| formula | method | remark | work of interfacial separation per unit area [J/m2] |
|---|---|---|---|
| Bi(0001) on an In<sub>2</sub>O<sub>3</sub>(110) (bixbyite type) substrate | ML-r2SCAN+rVV10 | this method failed a lab check | 0.7 |
| Ir(001) on a Ti-terminated 211 MAX-structured Ti<sub>2</sub>SC(0001) substrate | ML-r2SCAN+rVV10 | this method failed a lab check | 6.3 |
| Cd(0001) on a rutile-structured RuO<sub>2</sub>(100) substrate | ML-r2SCAN+rVV10 | this method failed a lab check | 1.2 |
| Mg(0001) on a X1 oxyorthosilicate-structured La<sub>2</sub>SiO<sub>5</sub>(−101) substrate | ML-r2SCAN+rVV10 | this method failed a lab check | 0.7 |
| Na(110) on Nb2C(0001) (anti-CdI2 structure) | ML-r2SCAN+rVV10 | this method failed a lab check | 1.4 |
| TiAl(101) on a rock salt-structured LiCl(110) substrate | ML-r2SCAN+rVV10 | this method failed a lab check | 0.6 |
| Co(0001) on B-ended ScB2(11−21) (aluminium diboride structure) | ML-r2SCAN+rVV10 | this method failed a lab check | 4.5 |
| TiN(001) on NaTaO3(010) (orthorhombic perovskite structure) | ML-r2SCAN+rVV10 | this method failed a lab check | 0.7 |
| Cu<sub>3</sub>Au(111) on a ζ-Fe2N-structured W<sub>2</sub>C(111) substrate | ML-r2SCAN+rVV10 | this method failed a lab check | 3.0 |
| Nb(110) on a pseudobrookite-structured Ta<sub>3</sub>N<sub>5</sub>(110) substrate | ML-r2SCAN+rVV10 | this method failed a lab check | 2.9 |
| CuZn(110) on an orthorhombic perovskite-structured CaTiO<sub>3</sub>(001) substrate | ML-r2SCAN+rVV10 | this method failed a lab check | 0.9 |
| Ti(0001) on a tungsten carbide-structured MoC(10−11) substrate | ML-r2SCAN+rVV10 | this method failed a lab check | 4.9 |